Surrogate-model predictions

Q: What does estimated HSE06 give for Lu substituting for Hf next to substitutional Te on the O sublattice in monoclinic HfO2 (remark: shallow levels aren't counted)?
A: The charge transition level (+7/+5) below the conduction band minimum is 5.14 eV.

Task: estimate the ML-HSE06 result for a nearest-neighbor pair of a vacancy on the W site and substitutional Sb on the W sublattice in bulk 2H-WSe2 (remark: shallow levels aren't counted).
Answer: CBM-referenced depth of ε(-1/-2) 0.59 eV

Q: What does ML-HSE06 give for one C atom in place of a host O atom and Sn at a site normally held by Al side by side in α-Al2O3 in R-3c (remark: shallow levels aren't counted)?
A: The +1/0 level below the conduction band minimum is 5.27 eV.

Q: What does ML-HSE06 give for the P_Si-Cr_i complex in c-Si (remark: shallow levels aren't counted)?
A: The E_C − ε(+1/0) is 0.03 eV.

Q: What does estimated HSE06 give for N on S's site next to a vacancy of Mo in 2H-MoS2 (remark: shallow levels aren't counted)?
A: The depth of the 0/-1 level below the CBM is 1.28 eV.

Q: What does ML-predicted HSE06 give for the Li_Si substitutional defect as a nearest neighbour of one As atom in place of a host Si atom in α-quartz SiO2 (remark: shallow levels aren't counted)?
A: The ε(0/-1) measured down from the conduction band edge is 4.93 eV.

Task: estimate the ML-predicted HSE06 result for a nearest-neighbor pair of a vacant Zr site and a Sr atom occupying a Zr site in monoclinic ZrO2 (remark: shallow levels aren't counted).
Answer: 0/-2 level below the conduction band minimum 3.65 eV